## (110) AcI2Br surface (Cmcm)
ML-r2SCAN+rVV10 results
surface formation energy: 0.17 J/m2

## (0001) Ca18Si4As17 surface (R-3m)
ML-r²SCAN results
workfunction: 3.49 eV

## amorphous Al68Cu32 oxide
ML-r2SCAN+rVV10 results
remark: a learned potential made the glass
Young's modulus: 133 GPa

## Sr2Zn2As3 (C2/m), molybdenum dopant on an arsenic site
ML-DD-RSH-CAM results
remark: further charges may be stable
donor level (+/0) above Ev: 0.24 eV

## V2O2(WO4)(W2O7) (P-1)
ML-r2SCAN+U results
hole effective mass mp*: 3.8 m_0

## (11-20) Sr2EuTaO6 surface (R-3)
ML-r²SCAN results
surface formation energy: 1.10 J/m2

## a-Sc0.7Ba0.3O1.35 on SiGe
ML-r2SCAN with hybrid band edges results
remark: a learned potential made the glass; this method failed a lab check
ΔEc (Sc0.7Ba0.3O1.35 relative to SiGe): 2.05 eV

## Mo(110) bonded to orthorhombic perovskite-type CaSnO3(001)
ML-r2SCAN+rVV10 results
remark: this method failed a lab check
work of interfacial separation per unit area: 3.22 J/m2

## (100) NiSeO3 surface (P2_1/c), from the bulk band edges
ML-HSE results
IP: 7.53 eV

## Si16.9Ta7.3B6.2Mg4.1O65.5 glass
ML-r2SCAN+rVV10 results
remark: a learned potential made the glass
density (d): 3.60 g/cc

## PbZr0.25Hf0.75O3–SrSnO3 heterointerface, (001) orientation, at the in-plane lattice constant of SrTiO3
an ML model of a dielectric-dependent hybrid+SOC results
remark: this method failed a lab check
ΔEc (SrSnO3 relative to PbZr0.25Hf0.75O3): 0.05 eV

## (113) Y4GeAsSe2 surface (P2/m)
ML-BEEF-vdW, on RPBE's structures results
energy of adsorption Ead of nitrogen at the BEEF-vdW level: -0.02 eV

## Cu(NO3)2·2H2O (P21/c), (011) surface, from the bulk band edges
ML-r2SCAN+rVV10 results
IP: 7.13 eV

## Y16Ge2C3Se10S (P1)
ML-HSE results
predicted band gap: 0.00 eV

## CaLa2TiO6 (P2_1/c)
ML-r²SCAN results
optical dielectric constant: 4.72

## Ca2ScTaN4 (Pmn2_1)
ML-r²SCAN results
remark: without LO-TO splitting
highest phonon wavenumber at q = 0 (without LO–TO splitting): 814 cm-1

## amorphous Zr64Nb22Zn14 oxide
ML-r2SCAN+rVV10 results
remark: a learned potential made the glass
Young's modulus: 122 GPa

## In0.1875Al0.8125As0.3125Sb0.6875–GaAs0.25Sb0.75 heterointerface, (001) orientation, at the in-plane lattice constant of GaSb
ML-HSE06+SOC results
remark: this method failed a lab check
ΔEv (In0.1875Al0.8125As0.3125Sb0.6875 relative to GaAs0.25Sb0.75): -0.46 eV

## AlSi6 (C2/c)
ML-r²SCAN results
predicted band gap: 0.00 eV

## SmOH (P4/nmm), (211) surface, from the bulk band edges
ML-HSE results
remark: 4f levels left out
IP: 5.33 eV

## Pbca ZnAs(010)/P2_1/m Zn3Mo2O9(001) heterostructure
ML-r2SCAN+rVV10 with HSE06 band edges results
ΔEv (ZnAs relative to Zn3Mo2O9): 2.88 eV

## InPr3Te4 (P6_3mc)
ML-HSE06 with spin-orbit coupling where it matters, averaged at 300 K, over all directions results
⟨mh*⟩ (HSE06): 0.32 m_0

## gallium-arsenic-tellurium-selenium glass (21 at.% Ga, 31 at.% As, 9 at.% Te and 39 at.% Se)
ML-r2SCAN+D3 results
remark: a learned potential made the glass
ΔEf: -0.24 eV atom⁻¹

## (110) Zr2CuGe4 surface (I4/mmm)
ML-r²SCAN results
workfunction: 4.26 eV